ML-hybrid DFT (HSE06) gives F incorporated on the S sublattice in TlGeS<sub>2</sub> (Pnma) (remark: further charges may be stable) a (0/+) defect level above the top of the valence band of 1.54 eV.

ML-r²SCAN+rVV10 gives NaSc3PbC5 (Pm-3m) an E<sub>f</sub> of -0.26 eV/atom.

ML-DFT (r2SCAN) predicts that amorphous In63Zn23Ge9W5 oxide (remark: a learned potential made the glass) has a static dielectric constant ε<sub>0</sub> of 15.6.

ML-r²SCAN+rVV10 gives amorphous 86.7SnO<sub>2</sub>·11.2MgO·2Ga<sub>2</sub>O<sub>3</sub> (remark: a learned potential made the glass) a density (d) of 6.29 g cm⁻³.

ML-DFT (r2SCAN) gives Ti4ZnGaC2 (P-6m2) an E<sub>f</sub> of -0.72 eV/atom.

ML-vdW-DF-cx gives BaWO<sub>4</sub> (barium tungstate) (I4<sub>1</sub>/a) an E<sub>f</sub> of -2.75 eV/atom.

ML-r²SCAN+rVV10 with HSE06 band edges gives a S vacancy in ZnS (zinc sulphide) (P3<sub>2</sub>21) (in the growth regime where the defect forms most readily) (remark: further charges may be stable) a formation energy ΔE<sub>f</sub> with the Fermi level at the center of the bandgap of 1.82 eV.

ML-r²SCAN+U and HSE06 predicts that Ag2CuMnO4 (C2/m) has a static dielectric constant ε<sub>0</sub> of 11.0.

ML-DFT (r2SCAN) gives the (151) Zr<sub>4</sub>NbB<sub>6</sub> surface (Cmmm) a surface energy γ of 2.76 J/m².

ML-r²SCAN+rVV10 predicts that a-B<sub>29</sub>C<sub>56</sub>N<sub>15</sub> (mass density 2.425 g cm⁻³) (remark: a learned potential made the glass) has a formation energy relative to the pure elements of 0.10 eV/atom.

ML-hybrid DFT (HSE06) gives Fr<sub>9</sub>Sr<sub>2</sub>Np<sub>3</sub>I<sub>2</sub>Br<sub>20</sub> (Cm) an estimated band gap of 3.46 eV.

ML-r²SCAN+rVV10 predicts that a-In<sub>23</sub>Ge<sub>16</sub>Sb<sub>32</sub>Se<sub>29</sub> (remark: a learned potential made the glass) has a formation energy relative to the pure elements of -0.15 eV/atom.

ML-r²SCAN+rVV10 predicts that bilayer LuCl3 (remark: this method failed a lab check) has a work of separation of 0.169 J/m².

ML-r²SCAN with HSE06 band edges gives Cl incorporated on the O sublattice in Ba<sub>2</sub>MgGe<sub>2</sub>O<sub>7</sub> (P-42<sub>1</sub>m) (remark: further charges may be stable) a (0/+) defect level above the top of the valence band of 3.82 eV.

ML-HSE06 + spin-orbit coupling gives the interface of HgMgSe (18.75% Hg) with In<sub>0.3125</sub>Al<sub>0.6875</sub>As<sub>0.9375</sub>Sb<sub>0.0625</sub> grown on In<sub>0.7</sub>Al<sub>0.3</sub>As(001) (remark: this method failed a lab check) an electron barrier from Hg<sub>0.1875</sub>Mg<sub>0.8125</sub>Se into In<sub>0.3125</sub>Al<sub>0.6875</sub>As<sub>0.9375</sub>Sb<sub>0.0625</sub> of 0.26 eV.

ML-HSE06 + spin-orbit coupling gives InAs0.1875P0.8125/In0.0625Ga0.9375Sb on In0.5Ga0.5Sb(001) (remark: this method failed a lab check) an electron barrier from InAs<sub>0.1875</sub>P<sub>0.8125</sub> into In<sub>0.0625</sub>Ga<sub>0.9375</sub>Sb of 0.37 eV.

ML-r²SCAN+rVV10 predicts that a dilute Ga solute in Re (C2/m) has a solution energy relative to the elemental solute of 0.32 eV.

ML-r²SCAN+rVV10 with HSE06 band edges predicts that In<sub>2</sub>O<sub>3</sub>(0001) (corundum structure) with a Fe(110) overlayer has a φ<sub>Bn</sub> of -0.62 eV.

ML-r²SCAN+rVV10 gives amorphous Hf10Te82Se8 (remark: a learned potential made the glass) a Young's modulus E of 20.8 GPa.

ML-DFT (r2SCAN) predicts that Ba<sub>2</sub>VAs<sub>3</sub> (P2<sub>1</sub>/c) has a bulk modulus B of 37.5 GPa.

ML-r²SCAN+rVV10 predicts that the (101) CsScHf<sub>3</sub>O<sub>5</sub> surface (C2/m) has an electron work function of 2.45 eV.

ML-DFT (r2SCAN) gives Ru2TiZn (P4/mmm) a plasma frequency of 5.66 eV.

ML-DFT (r2SCAN) gives V<sub>3</sub>CoBi<sub>2</sub>Rh<sub>2</sub> (P4/mmm) a modulus of elasticity in shear of 32.1 GPa.

ML-r²SCAN with hybrid band edges gives the amorphous Er<sub>0.7</sub>Mg<sub>0.3</sub>O<sub>1.35</sub>/Si interface (remark: a learned potential made the glass; this method failed a lab check; 4f levels left out) a ΔE<sub>c</sub> (barrier for electrons) of 1.61 eV.

ML-hybrid DFT (HSE06) gives the (101) surface of CaAgSb (Pnma) (from the bulk band edges) an ionisation energy of 3.00 eV.

ML-r²SCAN with hybrid band edges gives amorphous Hf0.6Nb0.4O2.2 on monolayer WS2 (remark: a learned potential made the glass; this method failed a lab check) a ΔE<sub>c</sub> (barrier for electrons) of 0.69 eV.

ML-r²SCAN+rVV10 predicts that the (30-31) Li<sub>2</sub>TeCl<sub>6</sub> surface (P321) has a surface energy γ of 0.20 J/m².

ML-DFT (r2SCAN) predicts that the (0001) surface of La2NiMnO6 (R-3) has a surface energy γ of 1.49 J/m².

ML-DFT (r2SCAN) gives a crystalline RhLuN<sub>2</sub>/amorphous HfO<sub>2</sub> gate stack (remark: a learned potential made the glass) a rigid work of separation of 2.40 J/m².

ML-r²SCAN with HSE06 band edges gives GaN(000-1) with a ScAg<sub>4</sub> overlayer (remark: this method failed a lab check) a φ<sub>Bn</sub> of 0.70 eV.

ML-DFT (r2SCAN) predicts that Hf<sub>4</sub>C<sub>3</sub>N (Pm-3m) has an E<sub>f</sub> of -1.35 eV/atom.

ML-DFT (r2SCAN) gives Al18Zn6Ge8Ir3Rh (P-62m) a bulk modulus B of 106 GPa.